{"formula": "VFe3O7", "sg": "#160", "xc": "ML-r2SCAN", "highest thickness coupling coefficient k_t² [%]": 0.97}
{"formula": "Bi3Sn3Ca7Sr3NaSb", "sg": "#36", "xc": "ML-r2SCAN+rVV10 and r2SCAN", "highest thickness coupling coefficient k_t² [%]": 0.14}
{"formula": "Al5AgSe8", "sg": "#216", "xc": "ML-r2SCAN", "highest thickness coupling coefficient k_t² [%]": 0.13}
{"formula": "Ba4CdO5", "sg": "#119", "xc": "ML-r2SCAN", "highest thickness coupling coefficient k_t² [%]": 1.66}
{"formula": "SnHgSr2O5", "sg": "#36", "xc": "ML-r2SCAN", "highest thickness coupling coefficient k_t² [%]": 10.30}
{"formula": "MgLa2Te4", "sg": "#122", "xc": "ML-r2SCAN+rVV10 and r2SCAN", "highest thickness coupling coefficient k_t² [%]": 0.89}
{"formula": "SnAg2SrSe2S2", "sg": "#5", "xc": "ML-r2SCAN+rVV10 and r2SCAN", "highest thickness coupling coefficient k_t² [%]": 1.99}
{"formula": "CaAg2GeTe4", "sg": "I-42m", "xc": "ML-r2SCAN", "highest thickness coupling coefficient k_t² [%]": 1.75}
{"formula": "ZnAg2SiS4", "sg": "#31", "xc": "ML-r2SCAN+rVV10 and PBEsol+U", "highest thickness coupling coefficient k_t² [%]": 1.25}
{"formula": "ErAl3(BO3)4 (erbium aluminum borate)", "sg": "#155", "xc": "ML-r2SCAN", "highest thickness coupling coefficient k_t² [%]": 2.33}
{"formula": "SnSc4O7", "sg": "#31", "xc": "ML-r2SCAN", "highest thickness coupling coefficient k_t² [%]": 16.86}
{"formula": "LaAcO2SiN2", "sg": "#156", "xc": "ML-r2SCAN", "highest thickness coupling coefficient k_t² [%]": 4.49}
{"formula": "ZnIrCsH6", "sg": "#102", "xc": "ML-r2SCAN", "highest thickness coupling coefficient k_t² [%]": 0.35}
{"formula": "Pa2In2O7", "sg": "#8", "xc": "ML-r2SCAN+U and HSE06", "highest thickness coupling coefficient k_t² [%]": 4.91}
{"formula": "Al4SnO7", "sg": "Pmn21", "xc": "ML-r2SCAN", "highest thickness coupling coefficient k_t² [%]": 15.13}
{"formula": "SnCu2SiSe4", "sg": "#31", "xc": "ML-r2SCAN", "highest thickness coupling coefficient k_t² [%]": 0.48}